Machine-learning estimates, not calculations

surrogate HSE06 gives a single La atom replacing Ga directly beside substitutional In on the Ga site in β-Ga2O3 an energy gain upon In_Ga(0) + La_Ga(+1) → In_Ga–La_Ga(+1) of 0.01 eV.
ML-estimated HSE06 predicts that the Lu_La-Zr_La complex in hexagonal La2O3 (space group P-3m1) has a charge-neutral pair binding energy of 0.16 eV.
ML-HSE06 predicts that the W_Zr substitutional defect and the C_Zr substitutional defect side by side in HfZrO4 (space group Pc) (an ordered alloy) has a charge-neutral pair binding energy of 0.48 eV.
ML-estimated HSE06 predicts that the La_Si-Mg_Si complex in 4H-SiC has a binding energy (positive if they attract) (La_Si(-1) + Mg_Si(-2) → La_Si–Mg_Si(-3)) of -0.75 eV.
ML-predicted HSE06 gives the Be_Mg-Cl_O pair in rock-salt MgO a complex binding energy, Be_Mg(0) + Cl_O(+1) → Be_Mg–Cl_O(+1) of 1.04 eV.
surrogate HSE06 predicts that a nearest-neighbor pair of a C interstitial and a missing O atom in α-quartz SiO2 has a neutral binding energy of 2.25 eV.
estimated HSE06 predicts that the I_Te-Cr_i complex in zinc-blende CdTe has a binding energy when E_F lies at the conduction band's bottom of 0.23 eV.
ML-estimated HSE06 gives the Li_Hf-Ti_Hf pair in monoclinic HfO2 (space group P21/c) a fixed-charge binding energy for Li_Hf(+1) + Ti_Hf(0) → Li_Hf–Ti_Hf(+1) of 0.29 eV.
ML-estimated HSE06 predicts that a Fe atom occupying a Ga site next to interstitial Na in wurtzite GaN has a charge-conserving binding energy for Fe_Ga(0) + Na_i(+1) → Fe_Ga–Na_i(+1) of 0.07 eV.
ML-predicted HSE06 predicts that the Y_Mo-H_i pair in 2H-MoS2 (space group P63/mmc) has a binding energy (positive if they attract) (Y_Mo(-2) + H_i(+1) → Y_Mo–H_i(-1)) of 1.26 eV.
surrogate HSE06 gives substitutional bismuth on the carbon sublattice paired with the carbon vacancy in diamond a pair binding energy at total charge +1 of 8.95 eV.
ML-HSE06 gives nitrogen substituting for phosphorus paired with tellurium substituting for phosphorus in zinc-blende InP (space group F-43m) a E_B (neutral) of 0.11 eV.
surrogate HSE06 predicts that the Fe_i defect and the F_i defect on neighbouring sites in monoclinic ZrO2 has a binding energy (positive if they attract) (F_i(-1) + Fe_i(-1) → F_i–Fe_i(-2)) of 0.17 eV.
surrogate HSE06 gives the nearest-neighbour configuration of Al at a site normally held by Zn and the C-on-Se substitution in zinc-blende ZnSe a neutral complex dissociation energy of 2.69 eV.
ML-estimated HSE06 predicts that the Li_i defect and Se on the Si sublattice side by side in silicon has a defect-pair binding energy for Se_Si(0) + Li_i(+1) + e⁻ → Se_Si–Li_i(0) of 0.54 eV.
ML-HSE06 gives the Be interstitial next to Sn occupying one Ga site in cubic GaSb a binding energy, neutral complex from neutral partners of 0.2 eV.
ML-predicted HSE06 predicts that the nearest-neighbour configuration of one Cl atom in place of a host N atom and the N interstitial in wurtzite AlN has a binding energy (positive if they attract) (between neutral defects) of 3.74 eV.
estimated HSE06 gives the Cd_W-Se_S complex in bulk 2H-WS2 a charge-conserving binding energy for Cd_W(-1) + Se_S(0) → Cd_W–Se_S(-1) of 0.1 eV.
estimated HSE06 gives a single Na atom replacing Zn directly beside N substituting for S in zinc-blende ZnS a Fermi-level-dependent binding energy at the conduction band's bottom of -0.24 eV.
estimated HSE06 predicts that Mg on Ga's site next to interstitial Cl in zinc-blende GaAs (space group F-43m) has a charge-conserving binding energy for Mg_Ga(-1) + Cl_i(-1) → Mg_Ga–Cl_i(-2) of 0.11 eV.
surrogate HSE06 predicts that the Fe_i-Fe_i complex in β-Si3N4 (space group P63/m) has an equilibrium binding energy at the conduction band's bottom of 0.38 eV.
surrogate HSE06 predicts that Lu at a site normally held by La and a single Cl interstitial on neighbouring sites in rhombohedral LaAlO3 has a stabilization energy of the pair in Lu_La(0) + Cl_i(0) → Lu_La–Cl_i(0) of 0.33 eV.
ML-estimated HSE06 gives strontium replacing a germanium atom paired with an extra, interstitial hydrogen atom in diamond-cubic Ge (space group Fd-3m) a E_B (neutral) of 1.49 eV.
ML-HSE06 gives the Mg_Ti-Co_i complex in anatase TiO2 (space group I41/amd) a binding energy in the neutral charge state of 4.88 eV.